Machine-learning estimates, not calculations

## Pm-3m Sc3InN(100) on Fm-3m VN(100)
ML-r2SCAN+rVV10 results
work of separation: 2.73 J/m²

## MgAs4(100) (P41212)/Si3Ge(110) (P-4m2) [diamond structure (100)]
ML-r2SCAN+rVV10 results
work of separation: 1.33 J/m²

## MgAl2Se4(0001) (R-3m)/LaNbO4(22-1) (C2/c)
ML-r2SCAN+rVV10 results
work of separation: 0.58 J/m²

## Re(0001)/polar orthorhombic hafnia-structured HfO2(210)
ML-r2SCAN+rVV10 results
remark: this method failed a lab check: a work of adhesion's change between two substrates
work of separation: 1.76 J/m²

## RuP2(010) (Pnnm)/SrAu2O4(110) (I41/a)
ML-r2SCAN+rVV10 results
work of separation: 2.64 J/m²

## Nb4O5(101) (P42/nmc)/Hf2Ge(101) (I4/mcm)
ML-r2SCAN+rVV10 results
work of separation: 3.24 J/m²

## Re(10-11) (P63/mmc)/Al(110) (Fm-3m)
ML-r2SCAN+rVV10 results
work of separation: 4.23 J/m²

## Ta3AlC2(0001) (P63/mmc)/Ge2As2Te5(0001) (P-3m1)
ML-r2SCAN+rVV10 results
remark: this method failed a lab check: work of separation
work of separation: 1.99 J/m²

## V3B4(112) (Immm)/Ti(10-10) (P63/mmc)
ML-r2SCAN+rVV10 results
work of separation: 4.89 J/m²

## PtSb(10-10) (P63/mmc)/Sb2Se3(100) (Pnma)
ML-r2SCAN+rVV10 results
remark: this method failed a lab check: work of separation
work of separation: 0.31 J/m²

## Ac2O3(0001) (P-3m1)/Ca2Pt3O8(0001) (R-3m)
ML-r2SCAN+rVV10 results
work of separation: 1.72 J/m²

## Ru(10-11) (P63/mmc)/YB4(100) (P4/mbm)
ML-r2SCAN+rVV10 results
work of separation: 3.31 J/m²

## Nb2B3(010) (Cmcm)/PdS(110) (P42/m)
ML-r2SCAN+rVV10 results
remark: this method failed a lab check: work of separation
work of separation: 2.84 J/m²

## VIr3(111) (Pm-3m)/NiCl2(0001) (R-3m)
ML-r2SCAN+rVV10 results
remark: this method failed a lab check: work of separation
work of separation: 0.36 J/m²

## RuO2(101) (P42/mnm)/NbAs(001) (I41md)
ML-r2SCAN+rVV10 results
work of separation: 4.27 J/m²

## Pd7Se2(001) (P21/c)/Bi2SiO5(100) (Cmc21)
ML-r2SCAN+rVV10 results
remark: this method failed a lab check: work of separation
work of separation: 1.31 J/m²